Estimates from a network trained on simulations for possibly hypothetical materials (not first-principles results):

[ML-r2SCAN] Zr2AlC in P63/mmc, hexagonal: orientation-averaged linear expansion coefficient α(300 K) = 6.8 ×10⁻⁶ K⁻¹
[ML-r²SCAN, quasi-harmonic to first order] VWRh6 in P-6m2: α_V/3 at 300 K (r2SCAN) = 7.7 ×10⁻⁶ K⁻¹
[ML-r2SCAN] rhodium diantimonide (RhSb2) in Pa-3, cubic: orientation-averaged linear expansion coefficient α(300 K) = 8.7 ×10⁻⁶ K⁻¹
[ML-r²SCAN, quasi-harmonic to first order] Fe2Rh3 in I4/mmm: α_V/3 at 300 K (r2SCAN) = 10.1 ×10⁻⁶ K⁻¹
[ML-r²SCAN, quasi-harmonic to first order] triniobium aluminide (Nb3Al) in Pm-3m, cubic: α_V/3 at 300 K (r2SCAN) = 6.9 ×10⁻⁶ K⁻¹
[ML-r2SCAN] Ba3V2O3Zn4 in P63, hexagonal: orientation-averaged linear expansion coefficient α(300 K) = 14.8 ×10⁻⁶ K⁻¹
[ML-r²SCAN, quasi-harmonic to first order] BeCo in Pm-3m: α_V/3 at 300 K (r2SCAN) = 10.2 ×10⁻⁶ K⁻¹
[ML-r²SCAN, quasi-harmonic to first order] K3Rb12NaFe8Ag8F48 in P21: α_V/3 at 300 K (r2SCAN) = 26.0 ×10⁻⁶ K⁻¹